{"compound": "amorphous Al62Hf24Pt14 oxide", "method": "ML-r2SCAN+rVV10", "remark": "a learned potential made the glass", "E [GPa]": 146}
{"compound": "P63/mmc LaSeF(0001) on Pnma GdAlO3(100)", "method": "ML-r2SCAN+rVV10 with HSE06 band edges", "remark": "4f levels left out", "ΔEv (LaSeF relative to GdAlO₃) [eV]": 2.19}
{"compound": "1L-Bi₂Se₃ contacted by Mo(100)", "method": "ML-r2SCAN+rVV10 with HSE06 band edges", "remark": "this method failed a lab check", "barrier height ΦBn [eV]": -0.49}
{"compound": "InAlSb2", "space_group": "R3m", "system": "Ho on In's site, in the growth that favours it most", "method": "ML-r2SCAN+rVV10 with HSE06 band edges", "remark": "further charges may be stable", "defect formation enthalpy with the Fermi energy at midgap [eV]": 1.94}